Within ML-HSE06+SOC, the GaAsP (P content 12.5%)/AlGaAs (Al content 75%) heterojunction, coherently strained to (110)-oriented Si₀.₅Ge₀.₅ (remark: this method failed a lab check) is found to have a hole barrier from the first layer into the second of 0.4 eV. the HgMgTe (Hg content 37.5%)/MgSeTe (Te content 75%) heterojunction, coherently strained to (110)-oriented MgSe₀.₂₅Te₀.₇₅ was studied in ML-HSE06+SOC (remark: this method failed a lab check), where its hole barrier from the first layer into the second equals 0.7 eV. In0.25Ga0.75As0.875Sb0.125/GaAs0.5625Sb0.4375 on InP(110) was studied in ML-HSE06+SOC (remark: this method failed a lab check), where its hole barrier from the first layer into the second equals -0.2 eV. the InAlSb (In content 62.5%)/InGaSb (In content 18.75%) heterojunction, coherently strained to (001)-oriented InP was studied in ML-HSE06+SOC (remark: this method failed a lab check), where its hole barrier from the first layer into the second equals 0.0 eV. Within ML-HSE06+SOC, the AlGaSb (Al content 31.25%)/HgCdS (Hg content 6.25%) heterojunction, coherently strained to (001)-oriented InAs (remark: this method failed a lab check) is found to have a hole barrier from the first layer into the second of 1.7 eV. the InGaP (In content 6.25%)/In₀.₁₂₅Al₀.₈₇₅As₀.₁₂₅P₀.₈₇₅ heterojunction, coherently strained to (001)-oriented GaAs₀.₈₇₅P₀.₁₂₅ was studied in ML-HSE06+SOC (remark: this method failed a lab check), where its hole barrier from the first layer into the second equals 0.5 eV. Within ML-HSE06+SOC, the HgCdTe (Hg content 31.25%)/MgSe heterojunction, coherently strained to (001)-oriented Cd₀.₅Mg₀.₅Te (remark: this method failed a lab check) is found to have a hole barrier from the first layer into the second of 1.4 eV. Within ML-HSE06+SOC, the In₀.₃₁₂₅Ga₀.₆₈₇₅As₀.₇₅Sb₀.₂₅/InAsP (P content 87.5%) heterojunction, coherently strained to (110)-oriented AlAs (remark: this method failed a lab check) is found to have a hole barrier from the first layer into the second of 0.7 eV. the GaAsSb (Sb content 43.75%)/Zn₀.₇₅Cd₀.₂₅S₀.₄₃₇₅Se₀.₅₆₂₅ heterojunction, coherently strained to (001)-oriented GaAs was studied in ML-HSE06+SOC (remark: this method failed a lab check), where its hole barrier from the first layer into the second equals 1.7 eV. the InAsSb (Sb content 12.5%)/Al₀.₉₃₇₅Ga₀.₀₆₂₅As₀.₀₆₂₅Sb₀.₉₃₇₅ heterojunction, coherently strained to (001)-oriented GaAs₀.₀₆₂₅Sb₀.₉₃₇₅ was studied in ML-HSE06+SOC (remark: this method failed a lab check), where its hole barrier from the first layer into the second equals -0.1 eV. Zn0.75Mg0.25Se0.25Te0.75/AlSb on InAs(001) was studied in ML-HSE06+SOC (remark: this method failed a lab check), where its hole barrier from the first layer into the second equals -0.7 eV. the AlAs/ZnSe heterojunction, coherently strained to (001)-oriented InP was studied in ML-HSE06+SOC (remark: this method failed a lab check), where its hole barrier from the first layer into the second equals 0.4 eV. Within ML-HSE06+SOC, In0.125Ga0.875Sb/In0.625Ga0.375As on InP(001) (remark: this method failed a lab check) is found to have a hole barrier from the first layer into the second of 0.9 eV. In0.5Al0.1875Ga0.3125As/InAs on GaSb(001) was studied in ML-HSE06+SOC (remark: this method failed a lab check), where its hole barrier from the first layer into the second equals 0.1 eV. Within ML-HSE06+SOC, the GaAsSb (Sb content 62.5%)/In₀.₈₇₅Al₀.₁₂₅As₀.₅₆₂₅P₀.₄₃₇₅ heterojunction, coherently strained to (110)-oriented InP₀.₅₆₂₅Sb₀.₄₃₇₅ (remark: this method failed a lab check) is found to have a hole barrier from the first layer into the second of 0.6 eV. Within ML-HSE06+SOC, the InGaAs (In content 93.75%)/Al₀.₈₇₅Ga₀.₁₂₅As₀.₇₅Sb₀.₂₅ heterojunction, coherently strained to (001)-oriented InP (remark: this method failed a lab check) is found to have a hole barrier from the first layer into the second of 0.2 eV. Ge/AlAs0.75Sb0.25 on GaAs(001) was studied in ML-HSE06+SOC (remark: this method failed a lab check), where its hole barrier from the first layer into the second equals 0.7 eV. the InGaAs (In content 87.5%)/GaPSb (Sb content 50%) heterojunction, coherently strained to (001)-oriented InP was studied in ML-HSE06+SOC (remark: this method failed a lab check), where its hole barrier from the first layer into the second equals -0.2 eV. the CdSeTe (Te content 93.75%)/Hg₀.₃₁₂₅Cd₀.₆₂₅Mg₀.₀₆₂₅Se₀.₀₆₂₅Te₀.₉₃₇₅ heterojunction, coherently strained to (110)-oriented CdTe was studied in ML-HSE06+SOC (remark: this method failed a lab check), where its hole barrier from the first layer into the second equals -0.1 eV. the GaAs/Al₀.₅Ga₀.₅As₀.₆₈₇₅P₀.₃₁₂₅ heterojunction, coherently strained to (001)-oriented GaAs₀.₀₆₂₅Sb₀.₉₃₇₅ was studied in ML-HSE06+SOC (remark: this method failed a lab check), where its hole barrier from the first layer into the second equals 0.3 eV. the In₀.₆₈₇₅Al₀.₁₈₇₅Ga₀.₁₂₅As₀.₆₈₇₅P₀.₃₁₂₅/In₀.₈₇₅Al₀.₁₂₅As₀.₁₈₇₅P₀.₈₁₂₅ heterojunction, coherently strained to (001)-oriented InP was studied in ML-HSE06+SOC (remark: this method failed a lab check), where its hole barrier from the first layer into the second equals 0.2 eV. the InAsSb (Sb content 12.5%)/InAlAs (In content 68.75%) heterojunction, coherently strained to (110)-oriented GaSb was studied in ML-HSE06+SOC (remark: this method failed a lab check), where its hole barrier from the first layer into the second equals 0.2 eV. Within ML-HSE06+SOC, In0.1875Ga0.8125As0.5625P0.4375/In0.75Al0.125Ga0.125As0.3125P0.6875 on In0.25Al0.75As(001) (remark: this method failed a lab check) is found to have a hole barrier from the first layer into the second of 0.2 eV. Within ML-HSE06+SOC, the GaAs/AlGaP (Al content 18.75%) heterojunction, coherently strained to (001)-oriented GaAs₀.₁₈₇₅P₀.₈₁₂₅ (remark: this method failed a lab check) is found to have a hole barrier from the first layer into the second of 0.8 eV. GaAs/AlAs0.3125P0.6875 on In0.0625Al0.9375P(110) was studied in ML-HSE06+SOC (remark: this method failed a lab check), where its hole barrier from the first layer into the second equals 1.1 eV. Al0.5Ga0.5N/InP on In0.0625Ga0.9375N(0001) was studied in ML-HSE06+SOC (remark: this method failed a lab check), where its hole barrier from the first layer into the second equals -0.9 eV. Within ML-HSE06+SOC, In0.1875Al0.3125Ga0.5As/Al0.625Ga0.375As0.3125Sb0.6875 on ZnSe0.5625Te0.4375(110) (remark: this method failed a lab check) is found to have a hole barrier from the first layer into the second of -0.6 eV. InP/CdS0.5625Se0.4375 on InP(001) was studied in ML-HSE06+SOC (remark: this method failed a lab check), where its hole barrier from the first layer into the second equals 0.6 eV. the InGaAs (In content 43.75%)/In₀.₆₈₇₅Al₀.₃₁₂₅As₀.₅P₀.₅ heterojunction, coherently strained to (001)-oriented InP was studied in ML-HSE06+SOC (remark: this method failed a lab check), where its hole barrier from the first layer into the second equals 0.4 eV. Al0.375Ga0.625As/Al0.125Ga0.875As on GaAs(001) was studied in ML-HSE06+SOC (remark: this method failed a lab check), where its hole barrier from the first layer into the second equals -0.1 eV. Within ML-HSE06+SOC, the Zn₀.₆₂₅Mg₀.₃₇₅S₀.₉₃₇₅Te₀.₀₆₂₅/InAs heterojunction, coherently strained to (001)-oriented GaAs (remark: this method failed a lab check) is found to have a hole barrier from the first layer into the second of -1.6 eV. Within ML-HSE06+SOC, the AlAsP (P content 87.5%)/Al₀.₃₇₅Ga₀.₆₂₅As₀.₁₈₇₅P₀.₈₁₂₅ heterojunction, coherently strained to (001)-oriented GaAs (remark: this method failed a lab check) is found to have a hole barrier from the first layer into the second of -0.4 eV.